CsLiPuBr5 [C2/c] by ML-r2SCAN+rVV10 → mean lattice thermal conductivity with one isotope of each element at 300 K by the Boltzmann equation in r2SCAN 0.5 W/(m K)
a-Ge6Sb16Se71S7 by ML-r2SCAN+D3 (remark: a learned potential made the glass) → predicted gap without tail states 1.3 eV
Ge1 Hf1 O6 Pb2 [No. 99] by ML-DFT (r2SCAN) → static dielectric constant 73
Cs4TiIn2GaF12 [P-1], (010) surface by ML-r2SCAN+rVV10 → surface energy 0.2 J/m²
junction between Hg0.1875Zn0.6875Cd0.125Se and Al0.125Ga0.875As0.875Sb0.125 grown on GaAs(001) by ML-HSE06 with spin–orbit coupling (remark: this method failed a lab check) → hole barrier from the first layer into the second -0.7 eV
Br6 Th1 Tl2 [No. 15] by ML-r2SCAN+rVV10 → hole mass 1.8 m_e
Cl9 K1 Mo3 [No. 162] by ML-r2SCAN+U and PBEsol+U → static dielectric constant 5.8
a-(Al2O3)0.667(TiO2)0.333 by ML-r2SCAN+rVV10 (remark: a learned potential made the glass) → density 3.4 g/cm³